Estimates for ideal, clean interfaces

* Fm-3m Cu(111) on P-3m1 Rb2PtC2(10-10): estimated r2SCAN+rVV10 (remark: this method failed a lab check: work of separation) interface separation energy 0.55 J m-2
* ThN(100) (Fm3̄m) deposited on Co₂AlSi₂(011̄1) (P3̄m1): estimated r2SCAN+rVV10 interface separation energy 2.3 J m-2
* V₃B₄(001) (Immm) deposited on LaSn₃(100) (Pm3̄m): estimated r2SCAN+rVV10 interface separation energy 3.26 J m-2
* TaIr₃(110) (Pm3̄m) deposited on As₂Te₃(001) (C2/m): estimated r2SCAN+rVV10 (remark: this method failed a lab check: work of separation) interface separation energy 3.12 J m-2
* W₅Si₃(110) (I4/mcm) deposited on ZrC(100) (Fm3̄m): estimated r2SCAN+rVV10 interface separation energy 3.81 J m-2
* NbAu₂(112̄0) (P6/mmm) deposited on Hf(101̄1) (P6₃/mmc): estimated r2SCAN+rVV10 interface separation energy 4.27 J m-2
* Pm-3m BaSnO3(110) on P41212 SiO2(100): estimated r2SCAN+rVV10 interface separation energy 2.85 J m-2
* Im-3m Fe(110) on I4/mcm CuAl2(110): estimated r2SCAN+rVV10 interface separation energy 4.01 J m-2